Surrogate-model predictions

* Ni3S2(10-11) (R32) on top of LaMg(111) (Pm-3m): ML-estimated r²SCAN+rVV10 W_sep 2.8 J m⁻²
* C2/c Pd5B2(100) on C2/m Sr2Ru3O10(100): ML-estimated r²SCAN+rVV10 W_sep 1.4 J m⁻²
* Hf3Al3C5(0001) (P6_3/mmc) on top of SnWO4(010) (Pnna): ML-estimated r²SCAN+rVV10 (remark: this method failed a lab check: work of separation) W_sep 1.4 J m⁻²
* FePt(001) (P4/mmm) on top of La4Ti3O12(10-14) (R-3): ML-estimated r²SCAN+rVV10 (remark: this method failed a lab check: work of separation) W_sep 1.4 J m⁻²
* YB2(11-20) (P6/mmm) on top of Zr5Si3(10-10) (P6_3/mcm): ML-estimated r²SCAN+rVV10 W_sep 3.2 J m⁻²
* Cmcm CrB(021) on Pnma Ca2Ge(100): ML-estimated r²SCAN+rVV10 (remark: this method failed a lab check: work of separation) W_sep 2.2 J m⁻²
* IrGe4(10-10) (P3_121) on top of BiVO4(11-1) (C2/c): ML-estimated r²SCAN+rVV10 (remark: this method failed a lab check: work of separation) W_sep 0.9 J m⁻²
* YAg(110) (Pm-3m) on top of Ba4Sb2O(001) (I4/mmm): ML-estimated r²SCAN+rVV10 (remark: this method failed a lab check: work of separation) W_sep 1.1 J m⁻²
* SrPd2(100) (Fd-3m) on top of WS2(0001) (P6_3/mmc): ML-estimated r²SCAN+rVV10 (remark: this method failed a lab check: work of separation) W_sep 1.1 J m⁻²
* Au(001) coating on YSi(111): ML-estimated r²SCAN+rVV10 (remark: this method has passed no lab check, and failed one on pairs that react) W_sep 2.5 J m⁻²
* CdS(0001)A (P6_3mc) on top of CaMg2Sb2(0001) (P-3m1): ML-estimated r²SCAN+rVV10 W_sep 0.8 J m⁻²
* Hf2Ge(211) (I4/mcm) on top of LaS(100) (Fm-3m): ML-estimated r²SCAN+rVV10 W_sep 1.5 J m⁻²